# Predictions of a model fitted to DFT for real and hypothetical materials (not calculations)

With ML-r2SCAN on a learned potential's paths, we obtain for Vac_Pa migration in NaPaN2 (R-3m, no. 166) (ion charge: 3, path: the easiest) an activation energy for migration of 2.62 eV. With ML-r2SCAN+U, we obtain for MgNiGeO4 (Imma, no. 74) a modulus of rigidity of 94 GPa. With ML-r2SCAN meta-GGA, we obtain for the interface between Re3Ni and amorphous HfO2 (remark: a learned potential made the glass) a work per unit area to separate the interface without relaxation of 2.39 J/m2. With ML-r2SCAN+rVV10, we obtain for full-Heusler Ru2TiSi a predicted bandgap of 0.20 eV. With ML-RPBE, we obtain for PdSnO3(100) (I4/m, no. 87) a RPBE adsorption energy of COOH of -0.41 eV. Calculations on amorphous germanium-arsenic-selenium-sulfur (4 at.% Ge, 25 at.% As, 15 at.% Se and 56 at.% S) with an ML model of a learned potential yield a mass density of 3.00 g/cm3. Calculations on amorphous arsenic-antimony-tellurium-selenium (42 at.% As, 11 at.% Sb, 11 at.% Te and 36 at.% Se) with ML-r2SCAN+D3 (remark: a learned potential made the glass) yield a ΔEf of 0.01 eV atom⁻¹. Calculations on K3Li3EuGd2F15(100) (P2_1/c, no. 14) with ML-r2SCAN+rVV10 yield a surface formation energy of 0.52 J/m2. With ML-r2SCAN meta-GGA, we obtain for the (01-11) surface of Y3Al5Ga3Re2 (P-3m1) a surface formation energy of 1.46 J/m2. With ML-HSE06 hybrid DFT, we obtain for SrIrF6 (Fm-3m) a high-frequency dielectric constant ε∞ of 2.00. Calculations on Ni3Sb on AlN(000-1) with ML-r2SCAN with HSE06 band edges (remark: this method failed a lab check) yield an electron injection barrier of 3.32 eV. With ML-PBEsol + spin-orbit coupling, we obtain for Sc3Ti3As3P (Cmcm) a bulk resistivity at room temperature of 67 μΩ cm. Calculations on Ge/Si0.71875Ge0.28125 on Si(001) with ML-HSE06 + spin-orbit coupling (remark: this method failed a lab check) yield a ΔEc (Si0.71875Ge0.28125 relative to Ge) of -0.31 eV. Calculations on CaNbAl2Si2Ni5 (P4/mmm, no. 123) with ML-r2SCAN meta-GGA yield a predicted bandgap of 0.00 eV. Calculations on a-Si17.9Al14.7Ti3.2O64.2 with ML-r2SCAN meta-GGA (remark: a learned potential made the glass) yield a static dielectric constant of 6.06. With ML-HSE06 + spin-orbit coupling, we obtain for Si0.125Ge0.875/Si0.40625Ge0.59375 on Ge(001) (remark: this method failed a lab check) a ΔEv (Si0.125Ge0.875 relative to Si0.40625Ge0.59375) of 0.15 eV. Calculations on CaScNpO6(2-1-14) (P-31c, no. 163) with ML-r2SCAN meta-GGA yield a surface formation energy of 0.78 J/m2. Calculations on Al on the Sb site in Al11O15Sb (P1, no. 1) with ML-r2SCAN with HSE06 band edges (remark: further charges may be stable) yield an ε(-/0) − Ev of 3.07 eV. Calculations on Vac_Hg migration in HgSe (P6_3mc, no. 186) (ion charge: 2, path: the easiest) with ML-r2SCAN on a learned potential's paths yield an activation energy for migration of 0.71 eV. With ML-r2SCAN with HSE06's shift, we obtain for a-Si26.9Ti5.1Zn2O66 (remark: a learned potential made the glass; this method failed a lab check) a predicted optical band gap Eg from the Tauc plot of 4.89 eV. Calculations on Hf2Al3Ir3 (Pmmm, no. 47) with ML-r2SCAN meta-GGA yield a modulus of rigidity of 88 GPa. Calculations on amorphous SiO2/HfO2 with an oxide layer of 50% Be and 50% Ba with ML-r2SCAN meta-GGA (remark: a learned potential made the glass; this method failed a lab check; the HfO2 is largely crystalline) yield a gate threshold voltage shift of -0.817 V. Calculations on the 6H-SiC(000-1)/CuS interface with ML-r2SCAN meta-GGA yield an interface energy of 1.20 J/m2. Calculations on the junction between CaZr0.5Sn0.5O3 and YScO3, strained to KNbO3 (001) with an ML model of a dielectric-dependent hybrid + spin-orbit coupling (remark: this method failed a lab check) yield a ΔEv (CaZr0.5Sn0.5O3 relative to YScO3) of -0.80 eV. With ML-r2SCAN with hybrid band edges, after melting in r2SCAN, we obtain for a Si channel with an amorphous HfTiO4 dielectric (remark: this method failed a lab check) a ΔEc (HfTiO4 relative to Si) of 0.50 eV. Calculations on TiS3 monolayer/NiSi2(110) with ML-r2SCAN+rVV10 with HSE06 band edges (remark: this method failed a lab check) yield an electron injection barrier of 0.23 eV. With ML-r2SCAN+rVV10, we obtain for bilayer FeLiP2S6 (remark: this method failed a lab check) a work of separation of 0.248 J/m2. With ML-r2SCAN with hybrid band edges, we obtain for an InP channel with an amorphous GaTaO4 dielectric (remark: a learned potential made the glass; this method failed a lab check) a ΔEc (GaTaO4 relative to InP) of 2.03 eV. Calculations on the junction between PbTiO3 and Ba0.5Ca0.5TiO3, strained to SrZr0.5Ti0.5O3 (001) with an ML model of a dielectric-dependent hybrid + spin-orbit coupling (remark: this method failed a lab check) yield a ΔEv (PbTiO3 relative to Ba0.5Ca0.5TiO3) of 0.90 eV. With ML-r2SCAN meta-GGA, we obtain for Nb15GaBi4 (Cmmm) a ΔEf of -0.03 eV atom⁻¹. With ML-PBEsol+U, we obtain for LaRhZrO6 (P312, no. 149) a static dielectric constant of 33.2. Calculations on Vac_Sr migration in SrSi2O5 (P-1, no. 2) (ion charge: 2, path: the easiest) with ML-HSE06 on a learned potential's paths yield an activation energy for migration of 2.95 eV.